ML estimates for real and hypothetical materials:

Pb(111) on TiO2(101) (anatase structure) by ML-r2SCAN+rVV10 (remark: this method failed a lab check) => interface separation energy 0.4 J/m^2
film of Au(001) on Ti-terminated Ti2AlN(0001) by ML-r2SCAN+rVV10 (remark: this method failed a lab check) => interface separation energy 4.6 J/m^2
film of Au(111) on NbB(010) by ML-r2SCAN+rVV10 (remark: this method failed a lab check) => interface separation energy 3.6 J/m^2
film of NiAl(110) on KCl(001) by ML-r2SCAN+rVV10 (remark: this method failed a lab check) => interface separation energy 0.3 J/m^2
film of Sr(111) on Ni2B(112) by ML-r2SCAN+rVV10 (remark: this method failed a lab check) => interface separation energy 2.5 J/m^2
film of AgMg(110) on LaOCl(001) by ML-r2SCAN+rVV10 (remark: this method failed a lab check) => interface separation energy 0.3 J/m^2
film of CuAu(101) on VB(111) by ML-r2SCAN+rVV10 (remark: this method failed a lab check) => interface separation energy 3.2 J/m^2
CuAu(101) on NbO(110) (niobium monoxide structure) by ML-r2SCAN+rVV10 (remark: this method failed a lab check) => interface separation energy 2.6 J/m^2
Co(0001) on S-ended Ti2SC(0001) (211 MAX structure) by ML-r2SCAN+rVV10 (remark: this method failed a lab check) => interface separation energy 2.4 J/m^2
film of CuPd(110) on NiGe(210) by ML-r2SCAN+rVV10 (remark: this method failed a lab check) => interface separation energy 2.9 J/m^2
film of CoAl(110) on α-cristobalite-structured SiO2(111) by ML-r2SCAN+rVV10 (remark: this method failed a lab check) => interface separation energy 0.7 J/m^2
TiN(001) on TiSi-ended Ti5Si3(10−11) (Mn5Si3 structure) by ML-r2SCAN+rVV10 (remark: this method failed a lab check) => interface separation energy 2.0 J/m^2
film of Pt(001) on ZrSi2(001) by ML-r2SCAN+rVV10 (remark: this method failed a lab check) => interface separation energy 5.1 J/m^2
film of Pd(111) on diamond-structured C(111) by ML-r2SCAN+rVV10 (remark: this method failed a lab check) => interface separation energy 2.1 J/m^2
film of Mg(0001) on Mo2N(101) by ML-r2SCAN+rVV10 (remark: this method failed a lab check) => interface separation energy 2.4 J/m^2
film of Re(0001) on Li2SiO3(100) by ML-r2SCAN+rVV10 (remark: this method failed a lab check) => interface separation energy 0.6 J/m^2
Nb(110) on VC(110) (rock salt structure) by ML-r2SCAN+rVV10 (remark: this method failed a lab check) => interface separation energy 5.5 J/m^2
film of Pd(111) on Mo2C(111) by ML-r2SCAN+rVV10 (remark: this method failed a lab check) => interface separation energy 3.9 J/m^2
Os(0001) on ZnAl2O4(001) (spinel structure) by ML-r2SCAN+rVV10 (remark: this method failed a lab check) => interface separation energy 1.1 J/m^2
TiN(001) on CaTiO3(100) (orthorhombic perovskite structure) by ML-r2SCAN+rVV10 (remark: this method failed a lab check) => interface separation energy 1.4 J/m^2
film of Pb(001) on Ga-terminated Ti2GaC(0001) by ML-r2SCAN+rVV10 (remark: this method failed a lab check) => interface separation energy 1.2 J/m^2
film of Ni(111) on NaTaO3(120) by ML-r2SCAN+rVV10 (remark: this method failed a lab check) => interface separation energy 1.0 J/m^2
K(110) on Nb2C(01−11) (anti-CdI2 structure) by ML-r2SCAN+rVV10 (remark: this method failed a lab check) => interface separation energy 0.9 J/m^2
Re(0001) on Si3N4(0001) (β-silicon nitride structure) by ML-r2SCAN+rVV10 (remark: this method failed a lab check) => interface separation energy 2.7 J/m^2
film of Ni(111) on RuSi(110) by ML-r2SCAN+rVV10 (remark: this method failed a lab check) => interface separation energy 4.2 J/m^2
Ir(001) on HfC(001) (rock salt structure) by ML-r2SCAN+rVV10 (remark: this method failed a lab check) => interface separation energy 3.9 J/m^2
film of TiN(001) on LiYF4(112) by ML-r2SCAN+rVV10 (remark: this method failed a lab check) => interface separation energy 0.7 J/m^2
film of RuAl(110) on K-terminated KMgF3(001) by ML-r2SCAN+rVV10 (remark: this method failed a lab check) => interface separation energy 0.3 J/m^2
film of Ru(0001) on Ta2B(101) by ML-r2SCAN+rVV10 (remark: this method failed a lab check) => interface separation energy 5.3 J/m^2
NiAl(110) on Cu2O(111) (cuprite structure) by ML-r2SCAN+rVV10 (remark: this method failed a lab check) => interface separation energy 2.2 J/m^2
film of Ni(111) on Al2SiO5(001) by ML-r2SCAN+rVV10 (remark: this method failed a lab check) => interface separation energy 1.1 J/m^2
film of AgMg(110) on bixbyite-structured In2O3(110) by ML-r2SCAN+rVV10 (remark: this method failed a lab check) => interface separation energy 1.8 J/m^2